Surrogate-model predictions

| crystal | symmetry | case | functional | remark | result |
|---|---|---|---|---|---|
| ferroelectric orthorhombic HfO2 | - | C substituting for Hf in the first coordination shell of the F-on-O substitution | ML-predicted HSE06 | - | binding energy (positive if they attract) (C_Hf(+2) + F_O(+1) → C_Hf–F_O(+3)) 0.59 eV |
| h-BN | P63/mmc | extra, interstitial Co atom beside N in place of one B atom | surrogate HSE06 | - | association energy for N_B(0) + Co_i(+1) → N_B–Co_i(+1) 1.8 eV |
| HfZrO4 | Pc | single Ti atom replacing Zr and N occupying one O site on neighbouring sites, an ordered alloy | estimated HSE06 | shallow levels aren't counted | position of the -1/-2 level above the VBM 4.2 eV |
| β-Ga2O3 | - | nearest-neighbour pair of one In atom in place of a host Ga atom and F at an interstitial site | ML-HSE06 | - | binding energy with the Fermi level at mid-gap 0.25 eV |
| 3C-SiC | F-43m | single Cl atom replacing C adjacent to a single O interstitial | ML-predicted HSE06 | shallow levels aren't counted | location of ε(+3/+2) above the valence band edge 1.34 eV |
| rutile SnO2 | - | yttrium on the tin site beside indium on the tin site | estimated HSE06 | shallow levels aren't counted | 0/-1 level, VBM-referenced 0.89 eV |
| elemental silicon-I | - | defect pair of interstitial vanadium and substitutional Cr | ML-estimated HSE06 | - | binding energy of the complex (energy cost of separating the pair) for (Cr_{Si}-vanadium_{i})^•• formed from Cr_{Si}^• + vanadium_{i}^• 0.54 eV |
| zinc-blende ZnSe | - | Ba atom occupying a Zn site paired with a Zn vacancy | estimated HSE06 | - | binding energy of the complex formed via Ba_Zn(0) + v_Zn(0) → Ba_Zn–v_Zn(0) 0.89 eV |
| hexagonal La2O3 | - | Sc on the La sublattice with a single Ge atom replacing La as its nearest neighbour | ML-HSE06 | - | binding energy (positive if they attract) (Ge_La(-3) + Sc_La(0) → Ge_La–Sc_La(-3)) 0.24 eV |
| zinc-blende InP | F-43m | Sb_In-Zr_In complex | estimated HSE06 | - | binding energy of the neutral pair -0.08 eV |
| theta-Al2O3 | C2/m | substitutional Sn on the Al site and W substituting for Al side by side | surrogate HSE06 | - | binding energy (positive if they attract) (Sn_Al(+1) + W_Al(+1) → Sn_Al–W_Al(+2)) -0.43 eV |
| wurtzite AlN | - | La on Al's site next to Zr on Al's site | surrogate HSE06 | shallow levels aren't counted | +1/0 ionization level above the VBM 4.43 eV |
| zinc-blende GaAs | F-43m | complex of substitutional F on the As sublattice and Te replacing an As atom | surrogate HSE06 | - | binding energy for F_As(+2) + Te_As(+1) → F_As–Te_As(+3) -0.35 eV |
| wurtzite ZnO | - | Ga_Zn-C_i complex | surrogate HSE06 | shallow levels aren't counted | ε(+3/+2) referenced to the valence band edge 0.53 eV |
| bixbyite In2O3 | - | interstitial Ta atoms, q = +2 | surrogate HSE06 | - | migration barrier 1.74 eV |
| C | Fd-3m | Ge in place of one C atom beside a Bi_C substitution | ML-estimated HSE06 | - | reaction energy gain for Bi_C(0) + Ge_C(0) → Bi_C–Ge_C(0) -1.64 eV |